Estimates, from a fitted model

For each compound: ML-estimated enthalpy of formation [eV/atom]; ML-estimated average volume per atom [Å³ per atom]
U2Pr6Li12Se3O18 -2.86 13.80
URbP3O11 -2.72 15.08
CdU6O18 -3.15 15.30
TlTh2 -0.25 30.3
Al8Ho4U -0.48 20.9
ThRb5F9 -3.48 21.4